ML-r2SCAN meta-GGA predicts that amorphous Al2O3 covered by crystalline Sr, with 7 O/nm² at the interface (remark: a learned potential made the glass; this method failed a lab check) has an effective workfunction Φ_eff of 3.19 eV.

ML-r2SCAN meta-GGA predicts that amorphous HfSiO4 covered by crystalline NbScN2 (remark: a learned potential made the glass; this method failed a lab check) has an effective workfunction Φ_eff of 3.82 eV.

ML-r2SCAN meta-GGA gives amorphous ZrO2 covered by largely disordered TcSc (remark: a learned potential made the glass; this method failed a lab check) an effective workfunction Φ_eff of 3.53 eV.

ML-r2SCAN meta-GGA predicts that amorphous SiO2 covered by CoIn (remark: a learned potential made the glass; this method failed a lab check) has an effective workfunction Φ_eff of 4.09 eV.

ML-r2SCAN meta-GGA predicts that amorphous ZrO2 covered by WZr (remark: a learned potential made the glass; this method failed a lab check) has an effective workfunction Φ_eff of 3.73 eV.

ML-r2SCAN meta-GGA predicts that crystalline Mo3Ru on amorphous HfO2 with 2 O/nm² between them (remark: a learned potential made the glass; this method failed a lab check) has an effective workfunction Φ_eff of 4.28 eV.

ML-r2SCAN meta-GGA gives amorphous HfO2 covered by Pt3Ag (remark: a learned potential made the glass; this method failed a lab check) an effective workfunction Φ_eff of 4.72 eV.

ML-r2SCAN meta-GGA predicts that amorphous Al2O3 covered by Ca3Cd (remark: a learned potential made the glass; this method failed a lab check) has an effective workfunction Φ_eff of 3.27 eV.

ML-r2SCAN meta-GGA gives amorphous ZrO2 covered by HfSb (remark: a learned potential made the glass; this method failed a lab check) an effective workfunction Φ_eff of 3.77 eV.

ML-r2SCAN meta-GGA predicts that amorphous HfO2 covered by largely disordered ReZr, with 4.5 O/nm² at the interface (remark: a learned potential made the glass; this method failed a lab check) has an effective workfunction Φ_eff of 3.68 eV.

ML-r2SCAN meta-GGA predicts that OsTa on amorphous HfSiO4 (remark: a learned potential made the glass; this method failed a lab check) has an effective workfunction Φ_eff of 4.26 eV.

ML-r2SCAN meta-GGA predicts that amorphous SiO2 covered by Ti3Mn (remark: a learned potential made the glass; this method failed a lab check) has an effective workfunction Φ_eff of 3.70 eV.

ML-r2SCAN meta-GGA predicts that amorphous Al2O3 covered by Mg3Hf (remark: a learned potential made the glass; this method failed a lab check) has an effective workfunction Φ_eff of 3.38 eV.

ML-r2SCAN meta-GGA predicts that amorphous HfO2 covered by crystalline Mo3WN4, with 7 O/nm² at the interface (remark: a learned potential made the glass; this method failed a lab check) has an effective workfunction Φ_eff of 5.35 eV.

ML-r2SCAN meta-GGA predicts that amorphous Al2O3 covered by Mg3Mo (remark: a learned potential made the glass; this method failed a lab check) has an effective workfunction Φ_eff of 3.41 eV.

ML-r2SCAN meta-GGA gives amorphous HfSiO4 covered by largely disordered Ni3Zr (remark: a learned potential made the glass; this method failed a lab check) an effective workfunction Φ_eff of 4.09 eV.

ML-r2SCAN meta-GGA gives HfLa on amorphous HfO2 (remark: a learned potential made the glass; this method failed a lab check) an effective workfunction Φ_eff of 3.30 eV.

ML-r2SCAN meta-GGA gives amorphous ZrO2 covered by Ta3Lu (remark: a learned potential made the glass; this method failed a lab check) an effective workfunction Φ_eff of 3.66 eV.

ML-r2SCAN meta-GGA predicts that largely disordered MoAu on amorphous Al2O3 (remark: a learned potential made the glass; this method failed a lab check) has an effective workfunction Φ_eff of 4.58 eV.

ML-r2SCAN meta-GGA gives amorphous Al2O3 covered by largely disordered Y3Mo (remark: a learned potential made the glass; this method failed a lab check) an effective workfunction Φ_eff of 3.27 eV.

ML-r2SCAN meta-GGA gives amorphous Al2O3 covered by largely disordered TiZn, with 7 O/nm² at the interface (remark: a learned potential made the glass; this method failed a lab check) an effective workfunction Φ_eff of 4.08 eV.

ML-r2SCAN meta-GGA predicts that AgRe on amorphous Al2O3 (remark: a learned potential made the glass; this method failed a lab check) has an effective workfunction Φ_eff of 4.04 eV.

ML-r2SCAN meta-GGA predicts that amorphous Al2O3 covered by largely disordered Y3Rh, with 2 O/nm² at the interface (remark: a learned potential made the glass; this method failed a lab check) has an effective workfunction Φ_eff of 3.25 eV.

ML-r2SCAN meta-GGA gives crystalline Hf3VC4 on amorphous HfO2 (remark: a learned potential made the glass; this method failed a lab check) an effective workfunction Φ_eff of 4.30 eV.